ML estimates (not calculations).

With ML-r2SCAN+rVV10, we obtain for hexagonal InPtCa [P6₃/mmc] a volume of 22.5 Å³ per atom.